Estimated by a model fitted to DFT

compound; space group; case; theory; remark; result
monoclinic Ga2O3; -; Fe_Ga–P_O complex; ML-estimated hybrid DFT (HSE06); shallow levels aren't counted; transition level above valence band (+3/+1) 1.81 eV
zincite (ZnO); -; Ti_Zn–Be_i complex; surrogate hybrid DFT (HSE06); -; binding energy (positive if they attract) (between neutral defects) -0.52 eV
hexagonal La2O3; P-3m1; As on La's site next to Ga on La's site; ML-estimated hybrid DFT (HSE06); -; binding energy (positive if they attract) (As_La(0) + Ga_La(0) → As_La–Ga_La(0)) 0.4 eV
β-Si3N4; P6_3/m; N-vacancy-assisted migration of N-site As, q=-1; estimated DFT (r2SCAN); -; migration barrier 4.75 eV
diamond cubic Si; Fd-3m; Fe_Si–H_i complex; surrogate hybrid DFT (HSE06); -; binding energy (positive if they attract) (Fe_Si(0) + H_i(+1) → Fe_Si–H_i(+1)) 0.72 eV
Ge-I; -; La_Ge–H_i complex; estimated hybrid DFT (HSE06); -; binding energy (positive if they attract) (between neutral defects) 1.49 eV
monoclinic HfO2; P2_1/c; Ag_Hf–Al_Hf complex; ML-hybrid DFT (HSE06); -; binding energy (positive if they attract) (Ag_Hf(-3) + Al_Hf(-1) → Ag_Hf–Al_Hf(-4)) -0.08 eV
alpha-Al2O3; R-3c; Mo on Al's site next to Zr on Al's site; ML-estimated hybrid DFT (HSE06); -; binding energy (positive if they attract) (Mo_Al(+3) + Zr_Al(+1) → Mo_Al–Zr_Al(+4)) -1.2 eV
wurtzite AlN; P63mc; Hf on Al's site next to interstitial Be; surrogate hybrid DFT (HSE06); shallow levels aren't counted; transition level below conduction band (0/-1) 0.32 eV
monoclinic ZrO2; P21/c; interstitial F next to interstitial Mn; surrogate hybrid DFT (HSE06); -; binding energy (positive if they attract) (F_i(-1) + Mn_i(0) → F_i–Mn_i(-1)) 0.26 eV
zinc-blende GaP; F-43m; N hopping between interstitial positions, q=-2; ML-DFT (r2SCAN); -; migration barrier 1.44 eV
ZrHfO4; Pc; Sc_Hf–Te_O complex, long-range-ordered alloy; ML-predicted hybrid DFT (HSE06); -; binding energy (positive if they attract) (between neutral defects) 1.7 eV
CaF2; Fm-3m; Ge on Ca's site next to Te on F's site; surrogate hybrid DFT (HSE06); shallow levels aren't counted; transition level below conduction band (-1/-3) 1.2 eV
zinc-blende ZnTe; F-43m; Au hopping between interstitial positions, q=-1; ML-predicted DFT (r2SCAN); -; migration barrier 0.66 eV
anatase (TiO2); -; Al_Ti–C_O complex; ML-predicted hybrid DFT (HSE06); -; binding energy (positive if they attract) (Al_Ti(-1) + C_O(+2) → Al_Ti–C_O(+1)) 0.74 eV
3C-SiC; F-43m; Si-vacancy-assisted migration of Si-site Cl, q=-1; estimated DFT (r2SCAN); -; migration barrier 4.5 eV
zinc-blende BN; F-43m; Pd hopping between interstitial positions, q=+2; ML-DFT (r2SCAN); -; migration barrier 1.74 eV
cassiterite (SnO2); -; Mg_Sn–Mg_Sn complex; estimated hybrid DFT (HSE06); shallow levels aren't counted; transition level below conduction band (0/-1) 1.71 eV
cubic In2O3; -; F_O–O_i complex; estimated hybrid DFT (HSE06); shallow levels aren't counted; transition level below conduction band (+2/+1) 2.12 eV
zinc-blende InP; F-43m; Cl_P–Y_In complex; ML-hybrid DFT (HSE06); -; binding energy (positive if they attract) (Fermi level at mid-gap) 0.25 eV
2H-WS2; -; Na_W–C_i complex; ML-estimated hybrid DFT (HSE06); shallow levels aren't counted; transition level above valence band (+1/0) 0.21 eV
cubic CdTe; -; Br_Te–F_i complex; estimated hybrid DFT (HSE06); -; binding energy (positive if they attract) (between neutral defects) 1.91 eV
alpha-quartz SiO2; P3221; As on Si's site next to interstitial Li; ML-hybrid DFT (HSE06); -; binding energy (positive if they attract) (between neutral defects) 4.89 eV
zinc-blende AlAs; F-43m; Ru hopping between interstitial positions, q=0; ML-estimated hybrid DFT (HSE06); -; migration barrier 1.1 eV